Estimated by a model fitted to DFT

- GaN, I_N-N_i: surrogate HSE06 hybrid DFT Eb for (I_N-N_i)^••• formed from I_N^•• + N_i^• (positive = bound) -2.22 eV
- 4H-CSi, Au_Si-Mn_i: estimated HSE06 hybrid DFT Eb for (Au_Si-Mn_i)^•• formed from Au_Si^× + Mn_i^•• (positive = bound) 2.05 eV
- alpha-quartz O2Si, S_O-Fe_i: surrogate HSE06 hybrid DFT (remark: shallow levels aren't counted) (+2/+1) thermodynamic transition level above the valence band edge 1.7 eV
- beta-Ga2O3, Ca_Ga-Na_Ga: surrogate HSE06 hybrid DFT (remark: shallow levels aren't counted) (+1/0) thermodynamic transition level above the valence band edge 0.66 eV
- HfSiO4 in I41/amd, P on Hf's site next to Y on Hf's site: ML-estimated HSE06 hybrid DFT (remark: shallow levels aren't counted) (+1/0) thermodynamic transition level above the valence band edge 0.28 eV
- ferroelectric orthorhombic HfO2, Ag_Hf-Ta_Hf: ML-HSE06 hybrid DFT Eb for (Ag_Hf-Ta_Hf)′′ formed from Ag_Hf′′′ + Ta_Hf^• (positive = bound) 0.76 eV
- α-Al2O3, Zr_Al-Cl_i: ML-HSE06 hybrid DFT (remark: shallow levels aren't counted) (+2/+1) thermodynamic transition level above the valence band edge 2.63 eV
- AlN, Se_N-Zn_Al: estimated HSE06 hybrid DFT (remark: shallow levels aren't counted) (+2/0) thermodynamic transition level above the valence band edge 0.78 eV
- monoclinic O2Zr, S_O-C_i: ML-HSE06 hybrid DFT Eb for Fermi energy at mid-gap (positive = bound) 0.73 eV
- β-N4Si3, Al_Si-Mn_i: surrogate HSE06 hybrid DFT Eb for (Al_Si-Mn_i)^•• formed from Al_Si^× + Mn_i^•• (positive = bound) 1.8 eV
- HfZrO4 in Pc, Na on Zr's site next to Y on Hf's site, an ordered alloy: surrogate HSE06 hybrid DFT Eb for neutral defects (positive = bound) 0.83 eV
- anatase O2Ti, Ge_Ti-Y_Ti: surrogate HSE06 hybrid DFT (remark: shallow levels aren't counted) (+1/0) thermodynamic transition level below the conduction band edge 2.7 eV
- cuprite (Cu2O), H_i-Na_i: ML-predicted HSE06 hybrid DFT Eb for (H_i-Na_i)^× formed from H_i′ + Na_i^• (positive = bound) 0.91 eV
- 2H-MoS2 in P63/mmc, Be_Mo-Zr_Mo: ML-estimated HSE06 hybrid DFT Eb for (Be_Mo-Zr_Mo)′′′ formed from Be_Mo′ + Zr_Mo′′ (positive = bound) -0.22 eV